Cl in Ag at 450 K
functional: ML-DFT (r2SCAN)
free energy of segregation to grain boundaries: -0.5 eV

TiB(101)–Y(0001) interface
functional: ML-r²SCAN+rVV10
remark: this method failed a lab check
work of separation: 3.4 J/m²

H2ScBi (space group #225), (110) surface
functional: an ML model of the study of adsorption in HSE06 (starting from r²SCAN's structures)
adsorption energy of H by HSE06: -0.1 eV

SrHgAs2O7 (space group #2)
functional: ML-r²SCAN+U
energy of formation: -1.7 eV/atom

cesium gadolinium bromide Cs3GdBr6 (space group #5), (001) surface
functional: ML-r²SCAN+rVV10
surface energy: 0.2 J/m2

amorphous Dy0.6Ti0.4O1.7 on GaN
functional: ML-r²SCAN with hybrid band edges
remark: a learned potential made the glass; this method failed a lab check; 4f levels left out
electron barrier: 1.2 eV

Pmmn Cu3Al(100) on Fm-3m ScSb(100)
functional: ML-r²SCAN+rVV10
remark: this method failed a lab check
work of separation: 1.6 J/m²

XeF4(11-1) [P2_1/c]/ZnSe(110) [F-43m] junction
functional: ML-r²SCAN+rVV10 with HSE06 band edges
valence offset (film less substrate): -2.3 eV

ordered K0.5Na0.5F (space group #194)
functional: ML-hybrid DFT (HSE06)
electronic permittivity: 1.9

BaS(100) [Fm-3m]/InSe(0001) [P6_3/mmc]
functional: ML-r²SCAN+rVV10
remark: this method failed a lab check
work of separation: 0.3 J/m²

amorphous Si57Ge27Se16
functional: ML-DFT (r2SCAN)
remark: a learned potential made the glass
static dielectric constant: 15

amorphous Al2O3/Ga2O3-doped SiO2 (7.5 mol% Al2O3 and 7.5 mol% Ga2O3)
functional: ML-DFT (r2SCAN)
remark: a learned potential made the glass
static dielectric constant: 4.6

thorium gallium silicide Th2GaSi3 (space group #44)
functional: ML-r²SCAN, quasi-harmonic to first order
mean linear thermal expansion at 300 K by r2SCAN: 11 10⁻⁶/K

In2O2(CN2) (space group #164), In vacancy (Vac(In)) diffusion, ion charge: 3, path: the easiest
functional: ML-r²SCAN on a learned potential's paths
migration barrier: 1.5 eV

niobium iron lead carbide Nb9Fe4Pb6C2 (space group #221)
functional: ML-DFT (r2SCAN)
estimated band gap: 0.0 eV

lithium samarium osmium oxide LiSm2OsO6 (space group #14), at T = 300 K
functional: ML-DFT (r2SCAN)
isotopically pure lattice thermal conductivity: 4 W/(m K)